Predictions of a model fitted to DFT for real and hypothetical materials:

Calculations on Pd2FeSc (P3m1) with ML-r2SCAN yield a shear modulus of 39.4 GPa.
Calculations on In5Ti6Mg6Ge2 (P63mc) with ML-r2SCAN yield a shear modulus of 44.1 GPa.